Q: What does ML-DFT-r2SCAN give for Ni7Si8 (space group P2/m, no. 10)?
A: The Ranganathan–Ostoja-Starzewski anisotropy index is 0.9.

Task: estimate the ML-DFT-r2SCAN result for U6OsO12 (space group P-1).
Answer: Ranganathan–Ostoja-Starzewski anisotropy index 0.5

Q: What does ML-DFT-r2SCAN give for Mg6OI (space group F222, no. 22)?
A: The Ranganathan–Ostoja-Starzewski anisotropy index is 2.6.

Task: estimate the ML-DFT-r2SCAN result for Ti4GeMoGa2 (space group P-6m2, no. 187).
Answer: Ranganathan–Ostoja-Starzewski anisotropy index 0.7